At the ML-r2SCAN level, Pt2CuSe4 [P2/m, No. 10] shows an estimated band gap Eg of 0.06 eV.
According to ML-r2SCAN and r2SCAN+rVV10, C14H12F2N4O4 [Cc, No. 9] has a static relative permittivity of 4.11.
At the ML-r2SCAN level, Ni0.84Hf0.11P0.05 amorphous alloy (remark: a learned potential made the glass) shows a mass density ρm of 10.07 g/cm³.
At the ML-r2SCAN+rVV10 with HSE06 band edges level, CdSe(11-20) (P63mc) with a K2Se(111) (Fm-3m) overlayer shows a valence band lineup (K2Se measured from CdSe) of 0.36 eV.
According to ML-r2SCAN+rVV10 with HSE06 band edges, Al(001) on Li2SiO3(100) (lithium metasilicate structure) has a Schottky barrier height for electrons of 2.75 eV.
According to ML-r2SCAN+rVV10, PoSeO [P-3m1, No. 164] has an estimated band gap Eg of 0.62 eV.
At the ML-r2SCAN+rVV10 with HSE06 band edges level, Ru(0001) deposited on LaGaO3(120) shows a Schottky barrier height for electrons of 2.49 eV.
According to ML-r2SCAN+rVV10, Rb2K3CsBr6 [P4/mmm, No. 123] has an E_form of -1.99 eV/atom.
At the ML model of a learned potential level, a-Sb0.87As0.13 shows a ρ_mass of 5.77 g/cm³.
At the ML-r2SCAN+rVV10 with HSE06 band edges level, a Li-for-Mg substitution (LiMg) in SnMgAsP [I212121, No. 24] (remark: further charges may be stable) shows an acceptor ionization energy (0/1-) of 0.05 eV.
At the ML-r2SCAN level, Ir3PdGe4 [Pm] shows a plasma frequency of 3.82 eV.
According to ML-r2SCAN+rVV10, Li(110) (Im-3m) on a LuTaO4(010) (P2/c) substrate (remark: this method failed a lab check) has a work of separation W_sep of 0.95 J m⁻².
At the ML model of a dielectric-dependent hybrid+SOC level, the SrHfxGe1−xO3 (x = 0.5)/BaxSr1−xTiO3 (x = 0.5) interface on LaScO3(001) (remark: this method failed a lab check) shows a conduction band lineup (Ba0.5Sr0.5TiO3 measured from SrHf0.5Ge0.5O3) of -2.75 eV.
According to ML-r2SCAN, TaIr3 on InP(110) has an interfacial energy σ of 1.13 J m⁻².
At the ML-r2SCAN, over all directions level, MgNaKTe2 [P-3m1, No. 164] shows an electron effective mass m* of 0.229 m_e.
At the ML-r2SCAN level, Ag4Mg7Sr3 [C2/m, No. 12] shows a shear modulus μ of 15.3 GPa.
According to ML-r2SCAN, MoYB4 [Pbam, No. 55] has a plasma frequency of 1.31 eV.
At the ML-r2SCAN+rVV10 level, the (101) surface of Ba2Pd6As5 [I4/mmm] shows a work function of 4.14 eV.
According to ML-HSE06, a C-for-As substitution (CAs) in Ga2CuAsTe2 [I-4m2, No. 119] (remark: further charges may be stable) has an acceptor ionization energy (0/1-) of 0.03 eV.
At the ML-r2SCAN level, Fe0.63P0.16B0.12Co0.09 amorphous alloy (remark: a learned potential made the glass) shows a mass density ρm of 7.10 g/cm³.
At the ML-r2SCAN on a learned potential's paths level, O diffusion via vacancies in OsSn3O8 [Immm, No. 71] (path: the easiest) shows an activation barrier for hopping of 1.44 eV.
According to ML-r2SCAN, InY2Ba3 [Cmmm, No. 65] has a plasma frequency of 1.92 eV.
According to ML-r2SCAN, V9TiTa3Si2N3 [P-31c, No. 163] has a bulk elastic modulus of 237 GPa.
According to ML-r2SCAN+rVV10, Ti(0001) (P63/mmc) on an InGaSb2(001) (P-4m2) [zincblende (100)] substrate (remark: this method failed a lab check) has a work of separation W_sep of 2.56 J m⁻².